According to ML-r2SCAN+rVV10, C20Rb22Ag2F12O4S4 (P-1) has an elastic tensor component C$_{13}$ of 19 GPa.
At the ML-r²SCAN level, CdF$_{2}$ (P2$_{1}$/c) (calculated at 300 K) shows a lattice thermal conductivity (k$_{L}$) of 2.76 W m⁻¹ K⁻¹.
According to ML-r²SCAN, Ag$_{2}$Se$_{2}$O$_{7}$ (P$\bar{1}$) has an elastic tensor component C$_{33}$ of 57 GPa.
At the ML-r2SCAN+rVV10 level, a-La$_{0.86}$Zn$_{0.14}$O$_{1.43}$ (remark: a learned potential made the glass) shows a cation coordination number (mean) of 6.00.
At the ML-r²SCAN level, CsIn$_{5}$S$_{8}$ (Pm) shows a maximum longitudinal piezoelectric strain constant of 9.9 pC/N.
At the ML-HSE level, a (100) slab of Rb$_{2}$MgBr$_{2}$Cl$_{2}$ (Cmce) (from the bulk band edges) shows a CBM depth below vacuum of 1.35 eV.
At the ML-r²SCAN level, Ca$_{3}$CdN (Pm$\bar{3}$m) shows an elastic tensor component C$_{12}$ of 28 GPa.
At the ML-r²SCAN level, Sr$_{2}$LaIr (P3m1) shows a reflectance (λ = 650 nm) of 45.5 %.